compound; space group; case; theory; remark; trap level Et − Ev (1+/0) [eV]
AlN (aluminum nitride); No. 186; Al-site Zn; ML-r²SCAN; further charges may be stable; 0.2
Dy₂O₃ (dysprosium oxide); No. 206; Dy-site Ag; ML-DD-RSH-CAM; "further charges may be stable; 4f levels left out"; 1.6
Ac₃YO₆ (actinium yttrium oxide); No. 206; Y on the Ac site; ML-r²SCAN with HSE06 band edges; further charges may be stable; 0.5
triclinic CaGe₂O₅; -; Ge-site Ga; ML-r²SCAN with HSE06 band edges; further charges may be stable; 0.7
Bi₂Mo₂O₉ (bismuth molybdenum oxide); No. 60; native O interstitial; ML-r²SCAN with HSE06 band edges; further charges may be stable; 1.2
Ga₅Ge₂ (gallium germanide); No. 62; Ge-site Li; ML-r²SCAN with HSE06 band edges; further charges may be stable; 0.1
Cs₂SrZn₂S₄ (cesium strontium zinc sulfide); No. 71; Cs on the S site; ML-r²SCAN+rVV10 with HSE06 band edges; further charges may be stable; 2.6
BN; No. 216; B-site Si; ML-PBE0; further charges may be stable; 5.8